Values estimated by a neural network for known or invented materials (not simulated directly)

According to ML-r2SCAN, W2Hg3Sr3O12 (P2_1) has a width of the widest forbidden frequency range between phonon bands of 62 cm-1.
At the ML-r2SCAN level, HgZrO3 (P2/c) shows a width of the widest forbidden frequency range between phonon bands of 14 cm-1.
According to ML-r2SCAN+rVV10, Mn2NiSe5 (Cmcm) has a width of the widest forbidden frequency range between phonon bands of 12 cm-1.
According to ML-r2SCAN, Zr5GaP3 (P63/mcm) has a width of the widest forbidden frequency range between phonon bands of 24 cm-1.
At the ML-r2SCAN level, TiNa2O3 (Cmce) shows a width of the widest forbidden frequency range between phonon bands of 144 cm-1.
At the ML-r2SCAN level, ordered Ba0.75Ca0.25Sn2P2 (P4bm) shows a width of the widest forbidden frequency range between phonon bands of 39 cm-1.
According to ML-r2SCAN, Bi2AcO4Br (P4/mmm) has a width of the widest forbidden frequency range between phonon bands of 7 cm-1.
At the ML-r2SCAN level, SrNa3As3Se4S4 (C2/c) shows a width of the widest forbidden frequency range between phonon bands of 53 cm-1.
At the ML-r2SCAN+U level, Rh2Cr3O12 (Cm) shows a width of the widest forbidden frequency range between phonon bands of 154 cm-1.
According to ML-r2SCAN, Tm2LuO4Cl (P4/mmm) has a width of the widest forbidden frequency range between phonon bands of 22 cm-1.
According to ML-r2SCAN, FeInCu2Se4 (I-42m) has a width of the widest forbidden frequency range between phonon bands of 22 cm-1.
According to ML-r2SCAN+rVV10, InZnAgTe3 (Cm) has a width of the widest forbidden frequency range between phonon bands of 4 cm-1.